Estimated by a model fitted to DFT

ML-estimated HSE06 gives Nb on Hf's site next to Ti on Hf's site in monoclinic HfO2 [P21/c] a binding energy (Fermi level at mid-gap) of 0.08 eV.